| Crystal | Space group | Case | Functional | Remark | Result |
|---|---|---|---|---|---|
| Rh(001)–Al-terminated γ-LiAlO2-structured LiAlO2(101) interface | - | - | ML-r2SCAN+rVV10 | this method failed a lab check | ideal work of separation (W_sep) 1.82 J m-2 |
| Mo(110)–lithium niobate-structured LiTaO3(11−20) interface | - | - | ML-r2SCAN+rVV10 with HSE06 band edges | - | Ec − EF at the interface 1.18 eV |
| I4/mmm TiAl3(112) covered by P41212 TeO2(101), coincidence cell 4 | - | - | ML-r2SCAN+rVV10 | this method failed a lab check | separation work 2.58 J m-2 |
| amorphous SiO2/HfO2 with an oxide layer of 50% Sr and 50% Mg | - | - | ML-r²SCAN | a learned potential made the glass; this method failed a lab check; the HfO2 is largely crystalline | gate threshold voltage shift -0.830 V |
| LiCdAlSe3 | Cc | (010) surface | ML-r2SCAN+rVV10 | - | specific surface energy 0.51 J m-2 |
| Zn7Li | P4/mmm | - | ML-r²SCAN | - | modulus of rigidity 30.1 GPa |
| amorphous Sb24Ga8Se68 | - | - | ML-r2SCAN+D3 | a learned potential made the glass | estimated bandgap without tail states 1.12 eV |
| P63/mmc CuAlO2(10-10) on Fm-3m Be2C(111) | - | - | ML-r2SCAN+rVV10 with HSE06 band edges | - | Ev(CuAlO2) - Ev(Be2C) -2.29 eV |